Machine-learning estimates for possibly hypothetical materials (not first-principles results).

Calculations on CaYIr2B2N2 (space group P4mm) with ML-r2SCAN yield a reflectance at 650 nm of 41 %.